Surrogate-model predictions

According to estimated HSE06, the Hf-Li pair (Hf(Ga)–Li(Ga)) in zinc-blende gallium phosphide in F-43m has a binding energy (> 0 is attractive) for neutral defects of 2.63 eV.
At the ML-HSE06 level, Mg on Ga's site next to interstitial O in wurtzite GaN in P63mc shows a binding energy (> 0 is attractive) for Mg(Ga)⁻ + Oᵢ⁰ ⇌ (Mg(Ga)–Oᵢ)⁻ of 0.42 eV.
According to ML-HSE06, the H-N pair (Hᵢ–Nᵢ) in monoclinic gallium oxide has a binding energy (> 0 is attractive) for Hᵢ⁺ + Nᵢ²⁺ ⇌ (Hᵢ–Nᵢ)³⁺ of -0.53 eV.
According to ML-HSE06, the Y-O pair (Y(Zr)–Oᵢ) in ordered Hf₀.₅Zr₀.₅O₂ in Pc (an ordered alloy) has a binding energy (> 0 is attractive) for Fermi level at the host's own trapped hole's level of 0.61 eV.
According to surrogate HSE06, Cl on S's site next to Li on W's site in 2H-WS2 in P63/mmc has a binding energy (> 0 is attractive) for Cl(S)⁺ + Li(W)²⁻ ⇌ (Cl(S)–Li(W))⁻ of 2.06 eV.
At the ML-estimated HSE06 level, the Ga-Zn pair (Ga(Si)–Zn(Si)) in alpha-quartz silica shows a binding energy (> 0 is attractive) for Ga(Si)⁻ + Zn(Si)⁻ ⇌ (Ga(Si)–Zn(Si))²⁻ of -0.27 eV.
At the surrogate HSE06 level, Ag on Hf's site next to Al on Hf's site in HfO2 in Pca21 shows a binding energy (> 0 is attractive) for Ag(Hf)⁻ + Al(Hf)⁰ ⇌ (Ag(Hf)–Al(Hf))⁻ of 1.19 eV.
According to ML-estimated HSE06, the Al-Cd pair (Al(La)–Cd(La)) in hexagonal lanthanum oxide has a binding energy (> 0 is attractive) for EF at the CBM of -0.08 eV.
At the estimated HSE06 level, Na on C's site next to Sc on Si's site in 4H-SiC in P63mc shows a binding energy (> 0 is attractive) for Na(C)⁺ + Sc(Si)⁻ ⇌ (Na(C)–Sc(Si))⁰ of 1.55 eV.
At the ML-predicted HSE06 level, the Ba-Sn pair (Ba(Zn)–Sn(Zn)) in zinc-blende ZnSe shows a binding energy (> 0 is attractive) for Ba(Zn)⁰ + Sn(Zn)²⁺ ⇌ (Ba(Zn)–Sn(Zn))²⁺ of 0.1 eV.
At the estimated HSE06 level, Si on Sn's site next to interstitial Na in rutile SnO2 in P42/mnm shows a binding energy (> 0 is attractive) for Si(Sn)⁺ + Naᵢ⁺ ⇌ (Si(Sn)–Naᵢ)²⁺ of 0.02 eV.
At the ML-predicted HSE06 level, Ge on C's site next to interstitial F in C in Fd-3m shows a binding energy (> 0 is attractive) for neutral defects of 0.41 eV.